| Crystal | Functional | Remark | Young's modulus (Y) [GPa] |
|---|---|---|---|
| amorphous Si54B21Al16Y9 oxynitride with 24% N | ML-r2SCAN+rVV10 | a learned potential made the glass | 98 |
| amorphous Al0.58Zr0.27Sn0.11Na0.04O1.65 | ML-r2SCAN+rVV10 | a learned potential made the glass | 142 |
| amorphous AlOxNy (O:N = 48:52) | ML-r2SCAN+rVV10 | a learned potential made the glass | 203 |
| amorphous LaSiHfOxNy (La:Si:Hf = 41:37:22, O:N = 50:50) | ML-r2SCAN+rVV10 | a learned potential made the glass | 106 |
| amorphous Ga0.38Te0.62 | ML-r2SCAN+rVV10 | a learned potential made the glass | 28.7 |
| amorphous Si0.84B0.16 (density 2.244 g/cm³) | ML-r2SCAN+rVV10 | a learned potential made the glass | 118 |
| amorphous Hf0.56Zr0.23Nb0.21O2.105 | ML-r2SCAN+rVV10 | a learned potential made the glass | 132 |
| amorphous Co50Sc26La24 oxide | ML-r2SCAN+rVV10 | a learned potential made the glass | 97 |
| amorphous Ge49Ti26Ta25 oxide | ML-r2SCAN+rVV10 | a learned potential made the glass | 69 |
| amorphous Si84H9O7 at 2.380 g/cm³ | ML-r2SCAN+rVV10 | a learned potential made the glass | 109 |
| amorphous Ni0.87W0.09B0.04 | ML-r²SCAN | a learned potential made the glass; the modulus is about 15% above a fully relaxed glass's | 136 |
| amorphous Mo0.35Co0.31H0.34 (density 2.052 g/cm³) | ML-r2SCAN+rVV10 | a learned potential made the glass | 166 |